# Properties predicted by machine learning for real and hypothetical materials (not simulated directly)

ML-r²SCAN gives a-SiO2 covered by Al (remark: a learned potential made the glass) an unrelaxed W_ad of 0.86 J/m2.
ML-r²SCAN gives a-Al2O3 covered by crystalline MoTiC2, with 2 O/nm² at the interface (remark: a learned potential made the glass) an unrelaxed W_ad of 2.24 J/m2.
ML-r²SCAN predicts that a-SiO2 covered by Os3W (remark: a learned potential made the glass) has an unrelaxed W_ad of 1.08 J/m2.
ML-r²SCAN predicts that a-Al2O3 covered by CaZn (remark: a learned potential made the glass) has an unrelaxed W_ad of 2.45 J/m2.
ML-r²SCAN predicts that a-ZrO2 covered by Mg3V (remark: a learned potential made the glass) has an unrelaxed W_ad of 2.01 J/m2.
ML-r²SCAN predicts that a-HfO2 covered by crystalline TaPtN2, with 7 O/nm² at the interface (remark: a learned potential made the glass) has an unrelaxed W_ad of 3.83 J/m2.
ML-r²SCAN gives a-ZrO2 covered by crystalline Os3Tc, with 4.5 O/nm² at the interface (remark: a learned potential made the glass) an unrelaxed W_ad of 2.11 J/m2.
ML-r²SCAN predicts that a-HfO2 covered by crystalline NbZrC2, with 7 O/nm² at the interface (remark: a learned potential made the glass) has an unrelaxed W_ad of 2.59 J/m2.